non-crystalline Si0.15As0.18Se0.35S0.32 | an ML model of a learned potential | dens.: 3.0 g/cm3
non-crystalline Ga0.17Ge0.61Se0.11S0.11 | an ML model of a learned potential | dens.: 4.6 g/cm3
non-crystalline Mg0.46La0.45Ta0.09O1.36 | an ML model of a learned potential | dens.: 5.4 g/cm3
non-crystalline Bi0.17Ge0.22Si0.15Se0.46 | an ML model of a learned potential | dens.: 4.5 g/cm3
amorphous La55Si45 oxynitride with 14% N | an ML model of a learned potential | dens.: 4.9 g/cm3
non-crystalline Y0.57Si0.25Al0.18O1.63 | an ML model of a learned potential | dens.: 4.2 g/cm3
non-crystalline Ga0.07Si0.09Se0.67S0.17 | an ML model of a learned potential | dens.: 3.6 g/cm3
amorphous Sb53Al33Sc14 oxynitride with 30% N | an ML model of a learned potential | dens.: 4.6 g/cm3
amorphous Si22Se78 | an ML model of a learned potential | dens.: 3.4 g/cm3
non-crystalline Si0.18Te0.39Se0.43 | an ML model of a learned potential | dens.: 4.3 g/cm3
non-crystalline Si0.65Y0.22Ti0.07Ta0.06O1.92 | an ML model of a learned potential | dens.: 3.2 g/cm3
non-crystalline Si0.61Y0.27Al0.12O1.8 | an ML model of a learned potential | dens.: 3.1 g/cm3